Machine-learning estimates for real and hypothetical materials:

Ga0.4375In0.5625As/In0.375Al0.625As0.8125P0.1875 (substrate: InP(001)) by ML-HSE06+SOC (remark: this method failed a lab check) -> valence-band offset (In0.5625Ga0.4375As minus In0.375Al0.625As0.8125P0.1875) 0.33 eV
In0.125Al0.6875Ga0.1875As/Ga0.625In0.375As (substrate: InP(001)) by ML-HSE06+SOC (remark: this method failed a lab check) -> valence-band offset (In0.125Al0.6875Ga0.1875As minus In0.375Ga0.625As) -0.30 eV
Al0.125Ga0.875Sb/AlP on InAs(001) by ML-HSE06+SOC (remark: this method failed a lab check) -> valence-band offset (Al0.125Ga0.875Sb minus AlP) 1.00 eV
GaAs/In0.125Al0.3125Ga0.5625As0.5625P0.4375 (substrate: GaAs(001)) by ML-HSE06+SOC (remark: this method failed a lab check) -> valence-band offset (GaAs minus In0.125Al0.3125Ga0.5625As0.5625P0.4375) 0.34 eV
In0.5625Al0.1875Ga0.25As0.75Sb0.25/Al0.9375In0.0625As (substrate: InP(001)) by ML-HSE06+SOC (remark: this method failed a lab check) -> valence-band offset (In0.5625Al0.1875Ga0.25As0.75Sb0.25 minus In0.0625Al0.9375As) 0.62 eV
Al0.125Ga0.875As0.375Sb0.625/Sn0.0625Ge0.9375 (substrate: InP(001)) by ML-HSE06+SOC (remark: this method failed a lab check) -> valence-band offset (Al0.125Ga0.875As0.375Sb0.625 minus Ge0.9375Sn0.0625) -0.24 eV
GaAs/Sn0.09375Si0.90625 (substrate: Ge(001)) by ML-HSE06+SOC (remark: this method failed a lab check) -> valence-band offset (GaAs minus Si0.90625Sn0.09375) -0.06 eV
In0.3125Ga0.6875As/In0.4375Al0.5625As0.1875P0.8125 on GaAs(001) by ML-HSE06+SOC (remark: this method failed a lab check) -> valence-band offset (In0.3125Ga0.6875As minus In0.4375Al0.5625As0.1875P0.8125) 0.79 eV
InAs0.125P0.75Sb0.125/Hg0.4375Cd0.0625Mg0.5S0.4375Te0.5625 on InP(110) by ML-HSE06+SOC (remark: this method failed a lab check) -> valence-band offset (InAs0.125P0.75Sb0.125 minus Hg0.4375Cd0.0625Mg0.5S0.4375Te0.5625) 0.24 eV
InP/Al0.625Ga0.375As0.5Sb0.5 (substrate: AlAs0.3125Sb0.6875(001)) by ML-HSE06+SOC (remark: this method failed a lab check) -> valence-band offset (InP minus Al0.625Ga0.375As0.5Sb0.5) -0.48 eV
GaSb0.8125As0.1875/InSb0.1875P0.8125 (substrate: InAs(001)) by ML-HSE06+SOC (remark: this method failed a lab check) -> valence-band offset (GaAs0.1875Sb0.8125 minus InP0.8125Sb0.1875) 0.55 eV
Al0.875In0.125N/Ga0.5625Al0.4375N (substrate: GaN(10−10)) by ML-HSE06+SOC (remark: this method failed a lab check) -> valence-band offset (In0.125Al0.875N minus Al0.4375Ga0.5625N) -0.20 eV
Cd0.875Zn0.125Se/In0.25Al0.75As0.75P0.25 (substrate: GaAs(001)) by ML-HSE06+SOC (remark: this method failed a lab check) -> valence-band offset (Zn0.125Cd0.875Se minus In0.25Al0.75As0.75P0.25) -0.27 eV
Si0.5Ge0.5/AlAs0.875P0.125 on Ge(110) by ML-HSE06+SOC (remark: this method failed a lab check) -> valence-band offset (Si0.5Ge0.5 minus AlAs0.875P0.125) 0.92 eV
AlSb0.125As0.875/In0.25Al0.125Ga0.625As (substrate: GaAs(001)) by ML-HSE06+SOC (remark: this method failed a lab check) -> valence-band offset (AlAs0.875Sb0.125 minus In0.25Al0.125Ga0.625As) -0.30 eV
Al0.6875In0.3125N/Ga0.8125Al0.1875N (substrate: GaN(0001)) by ML-HSE06+SOC (remark: this method failed a lab check) -> valence-band offset (In0.3125Al0.6875N minus Al0.1875Ga0.8125N) 0.13 eV
InP/In0.4375Ga0.5625As0.5Sb0.5 on InAs0.025P0.975(110) by ML-HSE06+SOC (remark: this method failed a lab check) -> valence-band offset (InP minus In0.4375Ga0.5625As0.5Sb0.5) -1.01 eV
Al0.625In0.375P/In0.375Al0.5Ga0.125As0.875P0.125 (substrate: GaAs(001)) by ML-HSE06+SOC (remark: this method failed a lab check) -> valence-band offset (In0.375Al0.625P minus In0.375Al0.5Ga0.125As0.875P0.125) -0.61 eV
AlAs0.6875P0.3125/Al0.875Ga0.125As0.8125P0.1875 on AlAs0.625P0.375(001) by ML-HSE06+SOC (remark: this method failed a lab check) -> valence-band offset (AlAs0.6875P0.3125 minus Al0.875Ga0.125As0.8125P0.1875) -0.14 eV
Al0.125Ga0.875As0.4375Sb0.5625/Al0.9375Ga0.0625Sb on InP(110) by ML-HSE06+SOC (remark: this method failed a lab check) -> valence-band offset (Al0.125Ga0.875As0.4375Sb0.5625 minus Al0.9375Ga0.0625Sb) -0.10 eV
Zn0.3125Cd0.125Mg0.5625S0.4375Se0.5625/In0.375Ga0.625As0.5625Sb0.4375 (substrate: In0.9375Ga0.0625P(110)) by ML-HSE06+SOC (remark: this method failed a lab check) -> valence-band offset (Zn0.3125Cd0.125Mg0.5625S0.4375Se0.5625 minus In0.375Ga0.625As0.5625Sb0.4375) -2.10 eV
AlAs0.5Sb0.5/Hg0.125Zn0.375Cd0.5Se0.5625Te0.4375 on GaSb(001) by ML-HSE06+SOC (remark: this method failed a lab check) -> valence-band offset (AlAs0.5Sb0.5 minus Hg0.125Zn0.375Cd0.5Se0.5625Te0.4375) 0.40 eV
Zn0.3125Cd0.6875Se/AlAs0.875P0.125 on ZnS0.4375Te0.5625(001) by ML-HSE06+SOC (remark: this method failed a lab check) -> valence-band offset (Zn0.3125Cd0.6875Se minus AlAs0.875P0.125) -0.35 eV
AlP0.75As0.25/Si (substrate: Al0.625Ga0.375P(001)) by ML-HSE06+SOC (remark: this method failed a lab check) -> valence-band offset (AlAs0.25P0.75 minus Si) -0.59 eV